Surrogate-model predictions

Compound & Theory & Remark & Work of separation [J/m^2] \\
\hline
film of Ir(100) on rhombohedral LaAlO$_{3}$(01$\bar{1}$2) & ML-r²SCAN+rVV10 & this method failed a lab check: work of separation & 1.69 \\
film of SrMoO$_{4}$(001) on SrSb$_{2}$O$_{6}$(10$\bar{1}$2) & ML-r²SCAN+rVV10 & - & 1.12 \\
film of Mo$_{3}$Si(100) on Gd$_{2}$BiO$_{2}$(001) & ML-r²SCAN+rVV10 & - & 2.95 \\
film of VTc(111) on InP(110) & ML-r²SCAN+rVV10 & this method failed a lab check: work of separation & 2.88 \\
film of Ir(100) on AlF$_{3}$(01$\bar{1}$2) & ML-r²SCAN+rVV10 & this method failed a lab check: work of separation & 0.42 \\
film of PtSn(10$\bar{1}$0) on CoGa(110) & ML-r²SCAN+rVV10 & - & 2.07 \\
P63/m Nb3S4(10-10) on F-43m GaAs(110) & ML-r²SCAN+rVV10 & this method failed a lab check: work of separation & 1.14 \\
Pnnm OsAs2(101) on F-43m HfPdSn(100) & ML-r²SCAN+rVV10 & - & 2.88 \\
film of Au$_{2}$O$_{3}$(110) on tetragonal BaTiO$_{3}$(100) & ML-r²SCAN+rVV10 & - & 2.06 \\
film of tetragonal BaTiO$_{3}$(110) on Si(100) & ML-r²SCAN+rVV10 & - & 2.15 \\
film of Te$_{2}$SO$_{7}$(110) on PbO(100) & ML-r²SCAN+rVV10 & - & 0.3 \\
film of Co$_{2}$MnSi(110) on FeS$_{2}$(100) & ML-r²SCAN+rVV10 & this method failed a lab check: work of separation & 2.05 \\
film of PtTe(0001) on Ta(100) & ML-r²SCAN+rVV10 & - & 2.52 \\
film of body-centered cubic W(110) on Cu$_{3}$NbS$_{4}$(110) & ML-r²SCAN+rVV10 & this method failed a lab check: work of separation & 1.96 \\
P21/c Ag2SiS3(001) on F-43m ScPtSb(100) & ML-r²SCAN+rVV10 & - & 1.41 \\
Pm-3m Ni3Si(110) on Pm-3n V3Sn(100) & ML-r²SCAN+rVV10 & - & 4.76 \\